As a reference point, F2 has an ML-estimated refraction index of 1.49.

Summary
Sb9PbBrO12F4
ML-estimated refractive index: 2.14

By comparison, the ML-estimated refractive index of Al2Cu3O6 is 2.20.

It is well established that the ML-estimated refractive index of Al4Fe3SbO13 is 2.0.